Approximate values from a learned model for possibly hypothetical materials (not simulated directly).

Task: estimate the ML-HSE06 on a learned potential's paths result for fluorine vacancy migration in Cu2(SbO4)F (C2/c) (ion charge: -1, path: the easiest).
Answer: migration barrier 0.69 eV